Machine-learning estimates, not calculations

crystal & symmetry & case & functional & result \\
\hline
beta-Si3N4 & P63/m & first-neighbour pair formed by a single Zn atom replacing Si and C at a site normally held by N & ML-estimated HSE06 & binding energy of the pair in charge state 0 1.59 eV \\
CuAu-I ordered InGaAs2 & P-4m2 & carbon at an arsenic site next to tin on the gallium site, an ordered alloy & ML-estimated HSE06 & complex binding energy with E_F at the valence band's top 0.44 eV \\